# Neural-network predictions for possibly hypothetical materials

We ran ML-hybrid DFT (HSE06) on CaSb4O9 (P2/c, monoclinic) and found that its predicted band gap Eg is 3.65 eV.

We ran ML-r2SCAN+rVV10 with HSE06 band edges on Cu2CdSiSe4(010) (Pmn21) contacted by indium(101) (I4/mmm) (remark: this method failed a lab check) and found that its n-type barrier height is 0.29 eV.

We ran an ML model of the study of a defect (r2SCAN, against HSE06's band edges) on a Li interstitial defect (Li_i) in tetragonal hafnium oxide (remark: further charges may be stable) and found that its ΔHf of the defect at EF = E_VBM + Eg/2 in its most favorable growth limit is -0.03 eV.

We ran ML-r2SCAN+rVV10 on In3Tl3SiS8 (P1, triclinic) and found that its B0 is 25.2 GPa.

We ran ML-HSE06 + SOC on the In0.1875Ga0.8125P0.8125Sb0.1875/GaAs1−xPx (x = 0.125) heterojunction on a (001) GaAs substrate (remark: this method failed a lab check) and found that its conduction band discontinuity ΔEc (positive if higher in the second layer) is -0.23 eV.

When zinc phosphide (100) (P42/nmc) on top of barium calcium tungstate (101) (I4/m), lattice match 3 is calculated with ML-r2SCAN+rVV10 (remark: this method failed a lab check), the interfacial work of separation is 1.06 J/m².

We ran ML-hybrid DFT (HSE06) on IrLiCa2H4 (Cmcm, orthorhombic) and found that its predicted band gap Eg is 1.39 eV.

When a neutral N vacancy in NdSeN (Cmcm) (N-rich) is calculated with ML-DFT (r2SCAN), the E_f is 1.09 eV.

When P-3m1 SrMg2Sb2(0001) on Cmcm AgCuS(110), fit 2 is calculated with ML-r2SCAN+rVV10 (remark: this method failed a lab check), the interfacial work of separation is 1.07 J/m².

When a film of crystalline TiMo on zirconia is calculated with ML-DFT (r2SCAN) (remark: a learned potential made the glass), the unrelaxed work of separation is 3.90 J/m².

When a H interstitial defect (H_i) in zirconium nickel tin (ZrNiSn) (F-43m, cubic) is calculated with ML-hybrid DFT (HSE06) (remark: further charges may be stable), the ε(+/0) − Ev is 0.49 eV.

We ran ML-hybrid DFT (HSE06) on In6TeO12 (R-3) and found that its static dielectric constant is 15.3.

When Fm-3m GeTe(100) on Pm-3n V3Ge(100) is calculated with ML-r2SCAN+rVV10 (remark: this method failed a lab check), the interfacial work of separation is 2.60 J/m².

When indium phosphide (110) (F-43m) contacted by Pd3Te2(010) (Cmcm) is calculated with ML-r2SCAN+rVV10 with HSE06 band edges (remark: this method failed a lab check), the n-type barrier height is 0.49 eV.

We ran ML-HSE06 + SOC on the AlxGa1−xAs (x = 0.75)/AlxGa1−xAs (x = 0.625) heterojunction on a (001) In0.0625Al0.9375As0.5P0.5 substrate (remark: this method failed a lab check) and found that its valence band discontinuity ΔEv (positive if higher in the first layer) is -0.08 eV.

We ran ML-DFT (r2SCAN) on the interface between tantalum hemicarbide and boron arsenide (001) and found that its interfacial energy γ is 1.55 J/m².

When amorphous gallium zirconium oxide (Zr/(Ga+Zr) = 0.1) is calculated with ML-r2SCAN+rVV10 (remark: a learned potential made the glass), the formation energy E_f is -2.19 eV/atom.

When Fm-3m SrCl2(110) on I4/mmm Ba3In2O6(001) is calculated with ML-r2SCAN+rVV10 with HSE06 band edges, the valence band discontinuity ΔEv (positive if higher in the film) is -1.29 eV.

We ran ML-r2SCAN+rVV10 with HSE06 band edges on Fm-3m Ag(111) on C2/m In2Ge2O7(110) (remark: this method failed a lab check) and found that its n-type barrier height is 0.37 eV.

We ran ML-DFT (r2SCAN) on amorphous Fe81Nb8B11 (remark: a learned potential made the glass) and found that its ρ is 7.63 g/cm³.

We ran ML-HSE06 + SOC on AlP/In0.5Ga0.5P on Ge(110) (remark: this method failed a lab check) and found that its valence band discontinuity ΔEv (positive if higher in the first layer) is -0.45 eV.

When YbB2C (R-3m, rhombohedral) is calculated with ML-r2SCAN, quasi-harmonic to first order, the average linear CTE at room temperature (r2SCAN) is 6.3 ppm/°C.

We ran ML-DFT (r2SCAN) on the interface between ZrCr2 and aluminum nitride (000-1) and found that its interfacial energy γ is 1.74 J/m².

When Y4MgRu2Cu (R-3m) is calculated with ML-r2SCAN, quasi-harmonic to first order, the average linear CTE at room temperature (r2SCAN) is 11.3 ppm/°C.